Predictions of a model fitted to DFT for real and hypothetical materials.

Ba0.5Sr0.5TiO3/Sr0.5Ca0.5Sn0.25Ti0.75O3 on PbHf0.25Ti0.75O3(001) by an ML model of a dielectric-dependent hybrid+SOC (remark: this method failed a lab check) => hole barrier from the first layer into the second 0.4 eV
La5RhTe4 [C2/m], (201) surface by ML-r2SCAN+rVV10 => work function 3.1 eV
monoclinic Ba2GeTe2S2 [P21/m] by ML-r2SCAN+rVV10 => shear modulus 17 GPa
tetragonal AlSc2O4 [P4122] by ML-DFT-HSE06 => estimated band gap 1.4 eV
tetragonal AcH3 [I41md], interstitial Ac (Ac(i)) by ML-DFT-HSE06 (remark: further charges may be stable) => transition level above valence band (+1/0) 2.2 eV
rhombohedral Co9Nb2Sc [R-3m] by ML-DFT-r2SCAN => shear modulus 61 GPa
orthorhombic GaYO3 [Pnma], (301) face by ML-DFT-r2SCAN => surface energy 1.5 J/m2
monoclinic B2MgO4 [C2], (101) face by ML-DFT-r2SCAN => ionization energy 6.9 eV
tetragonal Ru2LiB2 [P4/mbm] by ML-DFT-r2SCAN => formation energy -0.3 eV/atom
tetragonal MgLi2GeTe4 [I-42m], Li vacancy (V(Li)), in the growth that favours it most by ML-r2SCAN+rVV10 with HSE06 band edges (remark: further charges may be stable) => formation energy with Fermi level in mid gap 0.6 eV
triclinic C13H18ClNO [P-1], neutral O vacancy (V(O)), O-rich by ML-DFT-r2SCAN => formation energy 2.9 eV
R-3m B6As(10-11) on Cmc21 Mg2PN3(100) by ML-r2SCAN+rVV10 (remark: this method failed a lab check) => work of separation 1.3 J/m²
PbSnO3/Na0.5K0.5NbO3, (001) orientation, at the in-plane lattice constant of BiAl0.25Sc0.75O3 by an ML model of a dielectric-dependent hybrid+SOC (remark: this method failed a lab check) => hole barrier from the first layer into the second 0.5 eV
AlGaAs2(001)/Hf5Ge3 interface by ML-r2SCAN with HSE06 band edges (remark: this method failed a lab check) => electron barrier 0.9 eV
hexagonal Zn5V6 [P63/mmc], vanadium vacancy hopping, path: the easiest by ML-r2SCAN on a learned potential's paths => migration barrier 0.9 eV
orthorhombic CaBaSi [Pnma] by ML-r2SCAN+rVV10 => mean lattice thermal conductivity with one isotope of each element at 300 K by the Boltzmann equation in r2SCAN 2.1 W/(m K)
monoclinic MgVF4 [P21/c] by ML-DFT-r2SCAN => hole mass 31 m_e
Ba9La3Mg4O4 [P4mm] by ML-DFT-r2SCAN => shear modulus 14 GPa
trigonal Ga2Y2Mg3Sr [P3m1] by ML-DFT-PBEsol => estimated band gap 0.0 eV
TiV in contact with amorphous ZrO2, with 4.5 interfacial O atoms per nm² by ML-DFT-r2SCAN (remark: a learned potential made the glass) => unrelaxed work of separation 4.0 J/m²
tetragonal PtMnYO6 [P42nm] by ML-r2SCAN+U => plasma frequency 0.7 eV
orthorhombic TbO4N [Pcca], at 300 K by ML-r2SCAN+rVV10 => isotopically pure lattice thermal conductivity 2.9 W/(m K)
triclinic Zn5Mn10Mg2Te4Se13 [P-1], Br-for-Se substitution (Br(Se)) by ML-DFT-HSE06 (remark: further charges may be stable) => transition level above valence band (0/-1) 2.2 eV
cubic In32P31As [P-43m], (110) face by ML-r2SCAN+rVV10 => surface energy 0.8 J/m2
monoclinic V3Al3Ta4O17 [C2/c], at 300 K by ML-r2SCAN+U => isotopically pure lattice thermal conductivity 9 W/(m K)
Pb0.5Ca0.5HfO3/SrZrO3, (001) orientation, at the in-plane lattice constant of LaScO3 by an ML model of a dielectric-dependent hybrid+SOC (remark: this method failed a lab check) => electron barrier from the first layer into the second 0.0 eV
GaLa in contact with amorphous Al2O3, with 4.5 interfacial O atoms per nm² by ML-DFT-r2SCAN (remark: a learned potential made the glass; this method failed a lab check) => effective work function 3.3 eV
monoclinic Ni30In6Hf4Y11 [C2/m], (131) face by ML-DFT-r2SCAN => work function 3.7 eV
ZnTe(110)/NbZn3 interface by ML-r2SCAN with HSE06 band edges (remark: this method failed a lab check) => electron barrier 1.2 eV
Ba4La28In7PS16 [Cmmm] by ML-DFT-HSE06 => estimated band gap 0.0 eV
melt-quenched amorphous Ge-Ta-Sc-O-N (cation ratio Ge:Ta:Sc = 74:16:10, N/(N+O) = 0.22) by ML-DFT-r2SCAN (remark: a learned potential made the glass) => formation energy -2.0 eV/atom
cubic CaSe(100) on cubic CuI(110) by ML-r2SCAN+rVV10 (remark: this method failed a lab check) => work of separation 0.4 J/m²